This document contains no calculations or measurements, only machine-learned estimates of what each named method would give. Some random noise has been added.

The value we adopt for the surrogate r²SCAN relaxed adhesion energy (work per area to split the interface, minimized over which surface keeps the impurity) of Zn(0001) on MoSi2(110) (molybdenum disilicide structure) with boron at 1/4 monolayer coverage between them (remark: not checked against measurements) is 1.8 J/m².
For reference, the surrogate HSE E_bind (neutral defects, positive = bound) for the antimony-gallium pair (Sb_Ge–Ga_Ge) in Ge is about 1.2 eV.
For In(101) bonded to HfN(001) (rock salt structure) with chlorine at 0.58 monolayer coverage in between (remark: not checked against measurements), the surrogate r²SCAN relaxed work of separation (cost per unit area of detaching the film, with the impurity on the more favourable face) is about 0.03 J/m².
The surrogate r²SCAN prediction for the segregation energy of an extra gold atom between lattice sites at the buried interface of Zr5Ge3-covered Si(110) (remark: an idealized interface) is about -3.2 eV.
